Estimates, from a fitted model

# ML-estimated melting point [K]
bromine(I) fluoride (BrF): 250
oxygen monofluoride (OF): 110
intermetallic Pt3Ru [Pm-3n]: 1800
La7Se6Cl9: 1500
Cs2Nb12PBr29: 1000
GePdS: 1200
Nb5C3 (niobium carbide) [I4/mcm]: 3000
Na2SiS3: 980
CuGePr: 1500
BiS: 960
Li0.42Na0.18CoO2 (lithium sodium cobalt oxide): 1300
CsKF2 (cesium potassium fluoride): 1000
Sm17S4 (samarium sulfide): 1600
intermetallic CeMg2Ni9: 1400
SrLiAs3O9: 1200
KAgBr2 [Cmcm]: 720
Br6Cs2Hf: 1100
Cs1.6K0.4IrCl6 (cesium potassium iridium chloride): 710
RhP: 1500
Cl22Hg2Rb9Sm3: 860
Gd4SnSO10: 1900
intermetallic YbAl: 1300
GaAgP2S6: 910
Cu6Pb2CAs6O25: 1200